Estimates, from a fitted model

For each compound: ML-estimated C33 [GPa]; ML-estimated Young's modulus [GPa]; ML-estimated melting point T_m [K]; ML-estimated mean atomic volume [Å³]; ML-estimated Debye temperature [K]
Cu2FeNbO6 is 201, 140, 1509, 11.3, 430
Sc2SeO2 is 224, 170, 2139, 14.4, 480
RePb2 is 131, 80, 1066, 23, 150
CaIF is 20.7, 36, 1148, 25, 210
NaNiBr3 is 36.7, 23, 833, 26, 160
Sc0.9Gd0.1 is 97, 76, 1616, 25, 310
Ca3In2Ag3P5 is 100, 90, 1321, 21, 280
VCO3 is 165, 160, 1449, 9.5, 590